According to ML-r²SCAN+rVV10, P6/mmm YSi2(10-10)/Pnma YScO3(100) has a shortest distance across of 1.71 Å.

At the ML-r²SCAN+rVV10 level, I4/m Nb4N5(100)/Im-3m W(110) shows a shortest distance across of 2.06 Å.

At the ML-r²SCAN+rVV10 level, I-42d ZnCN2(110)/Pa-3 SrN2O6(100) shows a shortest distance across of 2.12 Å.

At the ML-r²SCAN+rVV10 level, F-43m GaP(110) on Fm-3m NbC(100) shows a shortest distance across of 2.09 Å.

According to ML-r²SCAN+rVV10, P4mm BaTiO3(100)/Pna2_1 CaSiN2(010) has a shortest distance across of 1.83 Å.

According to ML-r²SCAN+rVV10, P42/mnm TiO2(110) on P-1 In4Sn3O12(001) has a shortest distance across of 1.85 Å.

At the ML-r²SCAN+rVV10 level, Pm-3m CsPbBr3(110) on F-43m CdSe(110) shows a shortest distance across of 2.76 Å.

At the ML-r²SCAN+rVV10 level, I4/mmm Th2N2Te(102)/P6_3/mmc K3As(0001) shows a shortest distance across of 2.66 Å.

According to ML-r²SCAN+rVV10, P-6m2 MoC(10-10)/R-3m TlBiS2(0001) has a shortest distance across of 2.81 Å.

At the ML-r²SCAN+rVV10 level, Pm-3m TmIn3(100) on P21/c LaVO4(011) shows a shortest distance across of 2.13 Å.

According to ML-r²SCAN+rVV10, P2/c ScTaO4(010)/F-43m InSb(111)A has a shortest distance across of 2.44 Å.

At the ML-r²SCAN+rVV10 level, P-6m2 WC(10-10)/Pbam Bi2Al4O9(010) shows a shortest distance across of 2.40 Å.

At the ML-r²SCAN+rVV10 level, Fd-3m Fe3O4(100)/Pnma HfSi(210), coincidence cell 4 shows a shortest distance across of 1.90 Å.

At the ML-r²SCAN+rVV10 level, Fm-3m Cu(100)/P4/nmm NaMgAs(001) shows a shortest distance across of 2.56 Å.

At the ML-r²SCAN+rVV10 level, Pnma Sb2Se3(101)/Fm-3m BaS(100) shows a shortest distance across of 2.99 Å.

According to ML-r²SCAN+rVV10, I41/amd LuPO4(110) on P41212 MgAs4(100), fit 2 has a shortest distance across of 2.05 Å.

At the ML-r²SCAN+rVV10 level, Im-3m Nb(110)/F-43m SiGe(110) shows a shortest distance across of 2.53 Å.

At the ML-r²SCAN+rVV10 level, P4/mmm Ba2Nb5O9(001)/P6_3/mmc Pr(0001) shows a shortest distance across of 2.49 Å.

According to ML-r²SCAN+rVV10, P4_2/mnm MgF2(100)/Pnma GdGaO3(001) has a shortest distance across of 1.97 Å.

According to ML-r²SCAN+rVV10, P63/mmc Tm(10-11) on Fm-3m CsH(100) has a shortest distance across of 2.14 Å.

According to ML-r²SCAN+rVV10, Pnma Ni2Si(100)/F-43m SiC(110) has a shortest distance across of 1.88 Å.

At the ML-r²SCAN+rVV10 level, Fd-3m C(110)/I-42d CuAlS2(101) shows a shortest distance across of 1.85 Å.

According to ML-r²SCAN+rVV10, Pnma SrCaGe(100)/Pm-3m Ca3SnO(110) has a shortest distance across of 2.73 Å.

According to ML-r²SCAN+rVV10, Pnma Sb2Se3(100)/Pm-3m BaSnO3(100), coincidence cell 2 has a shortest distance across of 2.26 Å.

At the ML-r²SCAN+rVV10 level, Pm-3m BaSnO3(110)/I4/mmm Bi2O2Te(103) shows a shortest distance across of 2.16 Å.

According to ML-r²SCAN+rVV10, R-3m SrCN2(01-12) on P63/mmc SrAgP(0001) has a shortest distance across of 2.58 Å.

According to ML-r²SCAN+rVV10, I4/mmm In(001) on F-43m BAs(110) has a shortest distance across of 2.37 Å.

According to ML-r²SCAN+rVV10, Fm-3m LaSb(100)/C2/m Pt3Si(110) has a shortest distance across of 2.62 Å.

According to ML-r²SCAN+rVV10, I4_1md NbAs(101)/Pnma MoO3(100) has a shortest distance across of 1.94 Å.

At the ML-r²SCAN+rVV10 level, P2_1/m HfSe3(10-1)/Im-3m W(110) shows a shortest distance across of 2.48 Å.

At the ML-r²SCAN+rVV10 level, P2_12_12_1 BaSiO3(001)/I4_1/amd Mg2NF(001) shows a shortest distance across of 2.05 Å.

According to ML-r²SCAN+rVV10, Fm-3m PbS(100) on C2221 Y3TaO7(010) has a shortest distance across of 2.30 Å.